Estimates for ideal, clean interfaces

Within ML-predicted r2SCAN+rVV10, Pm-3m NdZn(100) on Fm-3m Au(110) is found to have a work of separation (WoS) of 3.11 J/m2.
Within ML-predicted r2SCAN+rVV10, a F$\bar{4}$3m TiNiSn(100)/P6$_{3}$/mmc CuAlO$_{2}$(10$\bar{1}$0) junction is found to have a work of separation (WoS) of 1 J/m2.
Within ML-predicted r2SCAN+rVV10, a P4$_{2}$/n Zr$_{3}$Ge(100)/P6$_{3}$/mmc MoS$_{2}$(0001) junction (remark: this method failed a lab check: work of separation) is found to have a work of separation (WoS) of 1.66 J/m2.
a P6$_{3}$/mmc Hf$_{2}$S(0001)/Fm$\bar{3}$m PbSe(111) junction was studied in ML-predicted r2SCAN+rVV10 (remark: this method failed a lab check: work of separation), where its work of separation (WoS) equals 2.96 J/m2.
Within ML-predicted r2SCAN+rVV10, a C2/c Ta$_{6}$S(100)/I4/mmm NbGa$_{3}$(112) junction is found to have a work of separation (WoS) of 3.24 J/m2.
a Fm$\bar{3}$m TaN(100)/Im$\bar{3}$m Cr(111) junction was studied in ML-predicted r2SCAN+rVV10, where its work of separation (WoS) equals 2.67 J/m2.
Within ML-predicted r2SCAN+rVV10, a Fd$\bar{3}$m HfW$_{2}$(110)/Pnnm FeAs$_{2}$(010) junction (remark: this method failed a lab check: work of separation) is found to have a work of separation (WoS) of 3.71 J/m2.
a Cmcm Hf$_{3}$AlN(010)/P$\bar{4}$m2 InGaSb$_{2}$(100) [zincblende (110)] junction was studied in ML-predicted r2SCAN+rVV10 (remark: this method failed a lab check: work of separation), where its work of separation (WoS) equals 2.64 J/m2.
Within ML-predicted r2SCAN+rVV10, the Pt(001)–Ta-ended Ta$_{2}$N(0001) interface (remark: this method has passed no lab check, and failed one on pairs that react) is found to have an interfacial cleavage energy of 7.04 J/m2.
a P4/mmm NbRu(110)/P6$_{3}$/mmc Mg(0001) junction was studied in ML-predicted r2SCAN+rVV10, where its work of separation (WoS) equals 2.74 J/m2.
Pm-3m CoGa(110) on Pbam Ca2SnO4(101) was studied in ML-predicted r2SCAN+rVV10 (remark: this method failed a lab check: work of separation), where its work of separation (WoS) equals 1.06 J/m2.
Within ML-predicted r2SCAN+rVV10, a R$\bar{3}$m Al$_{4}$C$_{3}$(0001)/P$\bar{3}$m1 Ba$_{3}$MgNb$_{2}$O$_{9}$(0001) junction is found to have a work of separation (WoS) of 1.19 J/m2.